Estimated by a model fitted to DFT

β-Si3N4 (P63/m), Fe on Si's site next to Sb on Si's site by ML-predicted HSE06 → pair binding energy for (Fe$_{\mathrm{Si}}$–Sb$_{\mathrm{Si}}$)$^{-}$ from Fe$_{\mathrm{Si}}^{2-}$ + Sb$_{\mathrm{Si}}^{+}$ (positive if bound) 1.5 eV
aluminum nitride (AlN), Al vacancy neighboring the Mn interstitial (V$_{\mathrm{Al}}$–Mn$_{\mathrm{i}}$) by estimated HSE06 → pair binding energy for (V$_{\mathrm{Al}}$–Mn$_{\mathrm{i}}$)$^{+}$ from V$_{\mathrm{Al}}^{-}$ + Mn$_{\mathrm{i}}^{2+}$ (positive if bound) 5 eV
alpha-alumina, Sb atom occupying an Al lattice site neighboring the F interstitial (Sb$_{\mathrm{Al}}$–F$_{\mathrm{i}}$) by estimated HSE06 → pair binding energy for (Sb$_{\mathrm{Al}}$–F$_{\mathrm{i}}$)$^{2+}$ from Sb$_{\mathrm{Al}}^{2+}$ + F$_{\mathrm{i}}^{0}$ (positive if bound) 0.1 eV
sinoite (disilicon dinitride oxide), Cl atom occupying a N lattice site neighboring a Lu atom occupying a Si lattice site (ClN–LuSi) by ML-estimated HSE06 → pair binding energy for (Cl$_{\mathrm{N}}$–Lu$_{\mathrm{Si}}$)$^{2+}$ from Cl$_{\mathrm{N}}^{2+}$ + Lu$_{\mathrm{Si}}^{0}$ (positive if bound) 1.18 eV
β-Ga2O3 (C2/m), Al on Ga's site next to interstitial Ni by surrogate HSE06 → pair binding energy for Fermi level at the host's own trapped hole's level (positive if bound) 0.01 eV
4H-SiC (P63mc), F on Si's site next to O on Si's site by ML-predicted HSE06 → pair binding energy for (F$_{\mathrm{Si}}$–O$_{\mathrm{Si}}$)$^{-}$ from F$_{\mathrm{Si}}^{-}$ + O$_{\mathrm{Si}}^{0}$ (positive if bound) 1.99 eV
HfSiO4 (I41/amd), B on Si's site next to interstitial C by surrogate HSE06 → pair binding energy for (B$_{\mathrm{Si}}$–C$_{\mathrm{i}}$)$^{-}$ from B$_{\mathrm{Si}}^{-}$ + C$_{\mathrm{i}}^{0}$ (positive if bound) 1.04 eV
zinc oxide (ZnO), Mn atom occupying a Zn lattice site neighboring a S atom occupying an O lattice site (MnZn–SO) by surrogate HSE06 → pair binding energy for E$_F$ at midgap (positive if bound) 0.13 eV
2H-WSe2 (P63/mmc), interstitial Co next to interstitial N by ML-estimated HSE06 → pair binding energy for (Co$_{\mathrm{i}}$–N$_{\mathrm{i}}$)$^{+}$ from Co$_{\mathrm{i}}^{+}$ + N$_{\mathrm{i}}^{0}$ (positive if bound) 0.42 eV
ordered Hf$_{0.5}$Zr$_{0.5}$O$_2$ (Pc), C atom occupying a Hf lattice site neighboring a Ta atom occupying a Hf lattice site (CHf–TaHf), atomically ordered alloy by ML-predicted HSE06 → pair binding energy for (C$_{\mathrm{Hf}}$–Ta$_{\mathrm{Hf}}$)$^{-}$ from C$_{\mathrm{Hf}}^{2-}$ + Ta$_{\mathrm{Hf}}^{+}$ (positive if bound) 0.77 eV
zinc-blende InP (F-43m), Cl on P's site next to Ga on P's site by ML-HSE06 → pair binding energy for neutral defects (positive if bound) 1.67 eV
bixbyite indium oxide (Ia-3), Al atom occupying an In lattice site neighboring a Li atom occupying an In lattice site (AlIn–LiIn) by ML-HSE06 → pair binding energy for neutral defects (positive if bound) 0.38 eV